Surrogate-model predictions for materials that may not exist:

Sr3CrN3 (P6_3/m, hexagonal), neutral vacant N site, N-rich by ML-r²SCAN → formation energy without structural relaxation 3.39 eV
ordered Sc0.2In0.8N (Pmc2_1, orthorhombic), neutral vacant In site, In-rich by ML-r²SCAN → formation energy without structural relaxation 7.2 eV
CrPdGe (P4/nmm, tetragonal), neutral vacant Ge site, Ge-rich by ML-r²SCAN → formation energy without structural relaxation 1.93 eV
Sc6AlSb2 (P-62m, hexagonal), neutral vacant Sb site, Sb-rich by ML-r²SCAN → formation energy without structural relaxation 4.44 eV
V2SeS2 (P2_1/m, monoclinic), neutral vacant Se site, Se-rich by ML-r²SCAN → formation energy without structural relaxation 3.04 eV
TaVMoRu (P4mm), neutral V vacancy, V-rich by ML-r²SCAN → formation energy without structural relaxation 3.55 eV
Zr7Pb3C4H4 (P-3m1, trigonal), neutral vacant H site, H-rich by ML-r²SCAN → formation energy without structural relaxation 1.18 eV
C14 Laves phase BaMg2, neutral vacant Ba site, Ba-rich by ML-r²SCAN → formation energy without structural relaxation 1.84 eV
CsLiAc2O4 (Cmcm, orthorhombic), neutral vacant Cs site, Cs-rich by ML-r²SCAN → formation energy without structural relaxation 4.24 eV
AgCuPtO4 (C2/m, monoclinic), neutral vacant O site, O-rich by ML-r²SCAN → formation energy without structural relaxation 2.53 eV
DyNiAl (P-62m, hexagonal), neutral vacant Ni site, Ni-rich by ML-r²SCAN → formation energy without structural relaxation 1.33 eV
LaMg2Al20 (Fd-3m, cubic), neutral vacant Mg site, Mg-rich by ML-r²SCAN → formation energy without structural relaxation 0.77 eV